{"compound": "MnIn3Sb3Te", "space_group": "R3m", "method": "ML-DFT-HSE06", "μ_0M_s [T]": 0.000}
{"compound": "GdBi₂O₄", "space_group": "P31m, No. 157", "method": "ML-DFT-r2SCAN", "abs(P(EF)) [%]": 3.8}
{"compound": "C12F32Se2Ge4", "space_group": "P-1", "method": "ML-r2SCAN+rVV10", "bandgap pressure coefficient αP [meV/GPa]": -7}
{"compound": "Sr₃Nb₆Si₄O₂₆", "space_group": "P6̄2m, No. 189", "method": "ML-DFT-r2SCAN", "electronic polarizability [Å³ per formula unit]": 58.8}
{"compound": "C₁₂H₃₄Cl₆O₁₄La₂", "space_group": "P1̄, No. 2", "method": "ML-r2SCAN+rVV10 shifted to the HSE06 gap", "theoretical maximum power conversion efficiency of a 0.5 μm thick solar cell from direct absorption [%]": 0.0}
{"compound": "Ba₈Pu₅In₃O₂₄", "space_group": "P4mm, No. 99", "method": "ML-DFT-r2SCAN", "net magnetic moment μ [μB per atom]": 0.077}
{"compound": "Pd₄Au₃Mg", "space_group": "I4/mmm, No. 139", "method": "ML-DFT-r2SCAN", "rms band velocity at the Fermi level [×10⁵ m/s]": 6.75}
{"compound": "V₄CoRh₅", "space_group": "P4/mmm, No. 123", "method": "ML-DFT-r2SCAN", "density of states at the Fermi level [per eV per atom]": 0.91}
{"compound": "Ca5GdCu", "space_group": "P4/mmm", "method": "ML-DFT-r2SCAN", "imaginary part of the dielectric constant due to interband transitions at 2 eV": 7.6}
{"compound": "MgNi₈Ga₃", "space_group": "R3m, No. 160", "method": "ML-DFT-r2SCAN", "ρ0λ product [×10⁻¹⁶ Ω m²]": 11.3}
{"compound": "Sb₂Se₅", "space_group": "C2/m, No. 12", "method": "ML-r2SCAN+rVV10 and r2SCAN", "effective LO phonon energy ħω_LO [meV]": 16.8}
{"compound": "K₂UF₈", "space_group": "I4/mmm, No. 139", "method": "ML-r2SCAN shifted to the HSE06 gap", "direct absorption edge (α = 10 μm⁻¹) [eV]": 5.18}